Formula	Functional	Remark	Work of adhesion W_ad (at most 2γ_metal) [J/m2]
Cu₃Au(111) on a ThO₂(110) (fluorite structure) substrate	ML-r2SCAN+rVV10	this method failed a lab check	0.94
Ag(001) on a C-terminated W₂C(110) (ζ-Fe2N structure) substrate	ML-r2SCAN+rVV10	this method failed a lab check	1.97
Pb(111) on a LaAlO₃(10−10) (rhombohedral perovskite structure) substrate	ML-r2SCAN+rVV10	this method failed a lab check	0.461
La(111) on LaScO3(100) (orthorhombic perovskite structure)	ML-r2SCAN+rVV10	this method failed a lab check	1.52
Cr(110) on a BaSO₄(001) (baryte structure) substrate	ML-r2SCAN+rVV10	this method failed a lab check	0.71
K(110) on a Sn-terminated SrSnO₃(010) (orthorhombic perovskite structure) substrate	ML-r2SCAN+rVV10	this method failed a lab check	0.306
Nb(110) on a Li₂SiO₃(100) (lithium metasilicate structure) substrate	ML-r2SCAN+rVV10	this method failed a lab check	0.78
NiAl(110) on a Hf-terminated SrHfO₃(101) (orthorhombic perovskite structure) substrate	ML-r2SCAN+rVV10	this method failed a lab check	1.45